Estimates from a network trained on simulations for real and hypothetical materials (not simulated directly):

When amorphous silicon tantalum aluminum oxynitride (Ta/(Si+Ta+Al) = 0.13, Al/(Si+Ta+Al) = 0.1, N/(N+O) = 0.35) is calculated with ML-HSE (remark: a learned potential made the glass), the estimated band gap (tail states included) is 3.5 eV.
We ran ML-r²SCAN on amorphous Si0.44Y0.28Ta0.28O2 (remark: a learned potential made the glass) and found that its estimated band gap (tail states included) is 4.1 eV.
When amorphous Si80Ta13La7 oxide is calculated with ML-HSE (remark: a learned potential made the glass), the estimated band gap (tail states included) is 5.5 eV.
We ran ML-r2SCAN+D3 on amorphous Ga0.09Ge0.18Sb0.39Se0.34 (remark: a learned potential made the glass) and found that its estimated energy gap excluding band tails is 1.2 eV.
When amorphous silicon aluminum tantalum oxynitride (Al/(Si+Al+Ta) = 0.29, Ta/(Si+Al+Ta) = 0.29, N/(N+O) = 0.19) is calculated with ML-HSE (remark: a learned potential made the glass), the estimated band gap (tail states included) is 3.8 eV.
When amorphous Si14As13Se73 is calculated with ML-r2SCAN+D3 (remark: a learned potential made the glass), the estimated energy gap excluding band tails is 1.9 eV.
When amorphous Ga27Si16Te31Se26 is calculated with ML-HSE (remark: a learned potential made the glass), the estimated energy gap excluding band tails is 2.1 eV.
We ran ML-r2SCAN+D3 on amorphous As0.29S0.71 (remark: a learned potential made the glass) and found that its estimated energy gap excluding band tails is 2.2 eV.
When amorphous Si0.97Al0.03O1.99 is calculated with ML-HSE (remark: a learned potential made the glass), the estimated band gap (tail states included) is 6.3 eV.
We ran ML-HSE on amorphous Si0.57Sr0.28Ta0.15O1.79 (remark: a learned potential made the glass) and found that its estimated band gap (tail states included) is 5.2 eV.
When amorphous Sc0.1Ge0.13Sb0.34Te0.43 is calculated with ML-r2SCAN+D3 (remark: a learned potential made the glass), the estimated energy gap excluding band tails is 1.1 eV.
We ran ML-r²SCAN on amorphous silicon lanthanum oxynitride (La/(Si+La) = 0.13, N/(N+O) = 0.19) (remark: a learned potential made the glass) and found that its estimated band gap (tail states included) is 3.6 eV.